A fitted model's guesses for real and hypothetical materials (not first-principles results):

Calculations on non-crystalline Si₀.₇₉Al₀.₁₆B₀.₀₅O₀.₆₇N₀.₈₂ with ML-r²SCAN+rVV10 (remark: a learned potential made the glass) yield a ΔEf of -1.85 eV atom⁻¹. With ML-r2SCAN, we obtain for a-Mn₈₂Si₁₁B₄La₃ (remark: a learned potential made the glass) a ΔEf of 0.11 eV atom⁻¹. Calculations on non-crystalline HfO₂-P₂O₅-La₂O₃-ZrO₂ (22.5 mol% P₂O₅, 22.5 mol% La₂O₃ and 5.8 mol% ZrO₂, balance HfO₂) with ML-r²SCAN+rVV10 (remark: a learned potential made the glass) yield a ΔEf of -3.41 eV atom⁻¹. With ML-r2SCAN, we obtain for a-Co₄₇B₃₉W₁₄ (remark: a learned potential made the glass) a ΔEf of -0.01 eV atom⁻¹. With ML-r²SCAN+rVV10, we obtain for amorphous Sn55Al18Zr14Ga13 oxide (remark: a learned potential made the glass) a ΔEf of -2.27 eV atom⁻¹. Calculations on amorphous In64Ni19Si9Hf8 oxide with ML-r²SCAN+rVV10 (remark: a learned potential made the glass) yield a ΔEf of -2.07 eV atom⁻¹. With ML-r2SCAN, we obtain for a-Ni₄₈Cu₃₃Ti₁₂Ca₇ (remark: a learned potential made the glass) a ΔEf of -0.07 eV atom⁻¹. With ML-r²SCAN+rVV10, we obtain for non-crystalline ZrO₂/Al₂O₃/Sc₂O₃-doped HfO₂ (14 mol% ZrO₂, 5.4 mol% Al₂O₃ and 2.2 mol% Sc₂O₃) (remark: a learned potential made the glass) a ΔEf of -3.69 eV atom⁻¹.